crystal; functional; remark; conduction band offset ΔEc (positive if lower in the first layer) [eV]
CaTi₀.₇₅Sn₀.₂₅O₃/CaSnO₃ heterojunction (substrate: Ba₀.₅Sr₀.₅TiO₃(001)); an ML model of a dielectric-dependent hybrid+SOC; this method failed a lab check; 0.24
β-AlIn0.25Ga0.75O3/β-AlGaO3 on β-Al1.5In0.5O3(−201); an ML model of a dielectric-dependent hybrid+SOC; this method failed a lab check; 0.17
β-Ga₀.₇₅Al₁.₂₅O₃/β-Al₀.₅In₀.₂₅Ga₁.₂₅O₃ heterojunction (substrate: β-Al₀.₇₅Ga₁.₂₅O₃(010)); an ML model of a dielectric-dependent hybrid+SOC; this method failed a lab check; -1.16
SrZrO₃/KTaO₃ heterojunction (substrate: BaZr₀.₇₅Ti₀.₂₅O₃(001)); an ML model of a dielectric-dependent hybrid+SOC; this method failed a lab check; -1.85
Pb₀.₅Ca₀.₅HfO₃/BaSnO₃ heterojunction (substrate: KTa₀.₂₅Nb₀.₇₅O₃(001)); an ML model of a dielectric-dependent hybrid+SOC; this method failed a lab check; -2.46
La₀.₅Bi₀.₅Ga₀.₅Sc₀.₅O₃/BaSnO₃ heterojunction (substrate: LaScO₃(001)); an ML model of a dielectric-dependent hybrid+SOC; this method failed a lab check; -1.88
β-Al₀.₂₅In₀.₅Ga₁.₂₅O₃/β-In₀.₂₅Al₀.₇₅GaO₃ heterojunction (substrate: β-Al₀.₂₅Ga₁.₇₅O₃(2̄01)); an ML model of a dielectric-dependent hybrid+SOC; this method failed a lab check; 0.59
β-Ga₀.₇₅Al₁.₂₅O₃/β-Ga₀.₅Al₁.₅O₃ heterojunction (substrate: β-Al₀.₇₅Ga₁.₂₅O₃(010)); an ML model of a dielectric-dependent hybrid+SOC; this method failed a lab check; 0.19
β-Al₀.₇₅In₀.₅Ga₀.₇₅O₃/β-Ga₀.₇₅Al₁.₂₅O₃ heterojunction (substrate: β-Al₀.₅In₀.₂₅Ga₁.₂₅O₃(010)); an ML model of a dielectric-dependent hybrid+SOC; this method failed a lab check; 1.29
KTaO₃/SrSnO₃ heterojunction (substrate: La₀.₅Y₀.₅ScO₃(001)); an ML model of a dielectric-dependent hybrid+SOC; this method failed a lab check; 0.24
La0.5Y0.5ScO3/Sr0.5Ca0.5ZrO3 on LaInO3(001); an ML model of a dielectric-dependent hybrid+SOC; this method failed a lab check; -0.73
SrTi0.75Ge0.25O3/SrZr0.75Ge0.25O3 on PbSn0.5Ti0.5O3(001); an ML model of a dielectric-dependent hybrid+SOC; this method failed a lab check; 1.94